# Values estimated by a neural network for materials that may not exist (not simulated directly)

According to ML-r2SCAN meta-GGA, Sc14HfAl in Amm2 has a plasma energy ħω_p of 1.54 eV.
According to ML-r2SCAN meta-GGA, Ba2Au4In3Ge in P-4m2 has a plasma energy ħω_p of 4.02 eV.
At the ML-r2SCAN meta-GGA level, Ca2CuGe6 in Amm2 shows a plasma energy ħω_p of 5.00 eV.
At the ML-r2SCAN meta-GGA level, Ni6PdPt5 in Immm shows a plasma energy ħω_p of 5.81 eV.
According to ML-r2SCAN meta-GGA, ZrTiNb2Tc4Ge8 in P4_2/mnm has a plasma energy ħω_p of 2.38 eV.
According to ML-r2SCAN meta-GGA, TaMnRh4 in C2/m has a plasma energy ħω_p of 3.25 eV.
According to ML-r2SCAN meta-GGA, LaPd2Si2 in I4/m has a plasma energy ħω_p of 4.47 eV.
At the ML-r2SCAN meta-GGA level, Sr4Al2Zn2Bi3Pd5 in P-3m1 shows a plasma energy ħω_p of 3.64 eV.
According to ML-r2SCAN meta-GGA, LaNi2Si2 in P4/nmm has a plasma energy ħω_p of 4.27 eV.
According to ML-r2SCAN meta-GGA, KNi2In9 in P6/mmm has a plasma energy ħω_p of 3.94 eV.
According to ML-r2SCAN+rVV10, from the Fermi surface, Sc2YSe in R-3m has a mean plasma energy ħω_p of 2.22 eV.
At the ML-r2SCAN meta-GGA level, YFeRh4Ga2 in P4/mmm shows a plasma energy ħω_p of 2.65 eV.
According to ML-r2SCAN meta-GGA, Ca2In3 in Fdd2 has a plasma energy ħω_p of 3.23 eV.
At the ML-r2SCAN+rVV10 level, Nb3Co2RuS12 in I4/mmm shows a plasma energy ħω_p of 1.49 eV.
At the ML-r2SCAN meta-GGA level, Y8CoAg2 in Cm shows a plasma energy ħω_p of 1.38 eV.
According to ML-r2SCAN meta-GGA, Ca4PtAu in C2/c has a plasma energy ħω_p of 2.90 eV.